Within ML-r2SCAN+rVV10, Ag₂NbXeF₁₁ (space group No. 15) is found to have a Young's modulus E of 26.0 GPa.
Within ML-r2SCAN+rVV10, C₁₆H₁₃N₃O (space group No. 7) is found to have a single-crystal elastic constant C11 of 19 GPa.
SrPtS₂ (space group No. 63) was studied in ML-r2SCAN+rVV10, where its energy difference between the first and second conduction bands equals 1.07 eV.
Within ML-r2SCAN+rVV10, Ba₂HfO₂S₂ (space group No. 139) is found to have an average volume per atom of 20.8 Å³/atom.
MnSnSb (space group No. 69) was studied in ML-r²SCAN, where its total DOS at the Fermi energy equals 0.485 per eV per atom.
Sr₈CoAl₂ (space group No. 12) was studied in ML-r²SCAN, where its DOS at the Fermi level (SOC included) equals 0.640 per eV per atom.
Within ML-r²SCAN, BaSr₃La₃ (space group No. 63) is found to have a DOS at EF of 1.02 per eV per atom.
Within ML-r²SCAN, In₂₄Ir₁₆Au₅ (space group No. 139) is found to have a single-crystal elastic constant C12 of 103 GPa.
Within ML-r²SCAN, Ti₆Fe₅In₂ (space group No. 166) is found to have a R(550 nm) of 51.3 %.
La₃NiPd₂ (space group No. 11) was studied in ML-r²SCAN, where its imaginary dielectric function ε2 (interband only) at 2 eV equals 18.0.
Within ML-r²SCAN, Sr2Pt4AgGa3 (space group P-4m2) is found to have a plasmonic figure of merit −ε′/ε″ at 633 nm of 0.51.
Within ML-HSE, tantalum on the yttrium site in yttrium tantalate (space group No. 88) (remark: further charges may be stable) is found to have a charge-state transition level (+/0) under the CBM of 1.05 eV.
Mg₄RhAg₃ (space group No. 123) was studied in ML-r²SCAN, where its volume-normalised absorption cross-section of a small spherical particle in water over 700–1350 nm equals 2.73 μm²/μm³.
Within ML-r2SCAN+rVV10 with HSE06 band edges, Fm-3m RbF(100) on P21/c La2SiO5(010) is found to have a conduction-band offset (RbF minus La₂SiO₅) of -0.70 eV.
Within ML-HSE, Sr₆Ca₆Ge₃As₁₄ (space group No. 71) is found to have an electronic polarizability of 85 Å³ per formula unit.
The oxygen self-interstitial in calcium molybdate (space group No. 37) was studied in ML-DD-RSH-CAM (remark: further charges may be stable), where its charge-state transition level (0/−) under the CBM equals 2.61 eV.